Q: What does ML-r2SCAN+rVV10 give for monolayer SnS contacted by graphite?
A: The W_ad (unrelaxed) is 0.31 J m⁻².

Task: estimate the ML-r²SCAN result for amorphous silicon yttrium scandium oxide (Si0.56Y0.28Sc0.16O1.78) (remark: a learned potential made the glass).
Answer: estimated band gap including tail states 4.57 eV

Q: What does ML-HSE06 with spin-orbit coupling where it matters, averaged at 300 K, over all directions give for LiScSe2 (P-3m1)?
A: The average effective mass of holes with the HSE06 hybrid functional is 0.54 m₀.

Q: What does ML-PBEsol + SOC give for BaScSn3 (I4mm)?
A: The electron-phonon resistivity at 300 K is 38.3 μΩ cm.

Task: estimate the ML-r2SCAN+D4 result for ordered SnTe0.25S0.75 (P-1).
Answer: bulk modulus 24.9 GPa

Q: What does ML-r²SCAN give for a V3Pd contact on AlSb(110)?
A: The interfacial energy per unit area (γ_int) is 0.61 J m⁻².

Q: What does ML-r2SCAN+D4 give for K2Ga4SnTe3S6 (P2_1)?
A: The estimated electronic band gap is 1.98 eV.

Task: estimate the ML-r2SCAN+rVV10 result for Rh(111) on Sr-ended SrMoO3(001) (cubic perovskite structure) (remark: this method failed a lab check).
Answer: W_sep 1.61 J m⁻²

Task: estimate the ML-r²SCAN result for Y6Au (P-43m).
Answer: E_f -0.20 eV per atom

Task: estimate the ML-HSE06 on a learned potential's paths result for O vacancy (V_O) diffusion in Al2Ge4O11 (Pnma) (ion charge: 2, path: the easiest).
Answer: migration barrier E_m 0.96 eV

Task: estimate the ML-r²SCAN result for LaS on CdS(10-10).
Answer: interfacial energy per unit area (γ_int) -0.63 J m⁻²

Task: estimate the ML-r2SCAN+U+rVV10 result for FrNiI3(0001) (P6_3/mmc) (from the bulk band edges).
Answer: VBM depth below vacuum 5.54 eV

Q: What does ML-r2SCAN+rVV10 give for C32H26N2O12 (P-1)?
A: The effective mass of a hole (m*_h) is 9.5 m₀.

Q: What does ML-HSE give for Nb on Hf's site in Ra2HfS4 (P21/m) (remark: further charges may be stable)?
A: The (0/+) level relative to the valence band maximum is 2.30 eV.

Task: estimate the ML-HSE result for amorphous aluminum silicon magnesium oxide (Al0.82Si0.12Mg0.06O1.53) (remark: a learned potential made the glass).
Answer: estimated band gap including tail states 5.25 eV

Q: What does ML-r2SCAN+rVV10 give for an Al(001) coating on rock salt-type CaO(001) (remark: this method failed a lab check)?
A: The W_sep is 0.87 J m⁻².

Task: estimate the ML-r2SCAN with HSE06 band edges result for Mg_In in ordered In0.5Ga0.5P (R3m) (remark: further charges may be stable).
Answer: (-/0) level relative to the valence band maximum 0.04 eV

Q: What does ML-r²SCAN give for Y4SiTe (C2/c)?
A: The E_f is -0.80 eV per atom.

Q: What does ML-HSE give for ZrTa2O7 (Pa-3)?
A: The estimated electronic band gap is 5.38 eV.

Q: What does ML-r²SCAN give for Y6GaMg2 (P-62m)?
A: The bulk modulus is 46.0 GPa.

Q: What does ML-r2SCAN+rVV10 give for amorphous Hf55Al28Zr11Si6 oxide (remark: a learned potential made the glass)?
A: The formation energy is -3.54 eV per atom.

Q: What does ML-r2SCAN+rVV10 give for Tl6Zn9P4S26 (Imm2)?
A: The bulk modulus is 34.3 GPa.

Task: estimate the ML-r2SCAN+rVV10 result for Ra5AuSe4(105) (Immm).
Answer: E_vac − E_F 2.04 eV

Q: What does ML-r²SCAN give for Rh2Te (C2/c)?
A: The estimated electronic band gap is 0.00 eV.

Q: What does ML-r²SCAN give for Hf2Ag4SnPb (Pc)?
A: The rigidity modulus is 33.1 GPa.

Task: estimate the ML-r2SCAN+rVV10 with HSE06 band edges result for AlAsO4(0001) [P3_121] deposited on CaF2(111) [Fm-3m], fit 2.
Answer: valence band offset (AlAsO4 relative to CaF2) 0.97 eV

Task: estimate the ML model of a dielectric-dependent hybrid + SOC result for the interface of SrHfO3 with KTa0.25Nb0.75O3, strained to BaSnO3 (001) (remark: this method failed a lab check).
Answer: valence band offset (SrHfO3 relative to KTa0.25Nb0.75O3) -0.64 eV

Task: estimate the ML-r²SCAN result for neutral V_Rh in Y3RhC4 (C2/m) (Rh-rich limit).
Answer: formation energy 2.41 eV

Q: What does ML-r²SCAN give for Pt4Co(105) (I4/mmm)?
A: The E_vac − E_F is 5.44 eV.

Q: What does ML-r2SCAN+rVV10 give for Pm-3m LaZn(110) on R3c LiNbO3(11-20) (remark: this method failed a lab check)?
A: The W_sep is 1.93 J m⁻².

Task: estimate the ML-r²SCAN result for Ca4La5Mg7Pd8 (P1).
Answer: E_f -0.59 eV per atom

Task: estimate the ML-HSE06 + SOC result for the interface of Cd0.1875Mg0.8125S with Al0.3125Ga0.6875As, strained to AlAs0.875P0.125 (001) (remark: this method failed a lab check).
Answer: conduction band offset (Al0.3125Ga0.6875As relative to Cd0.1875Mg0.8125S) 0.07 eV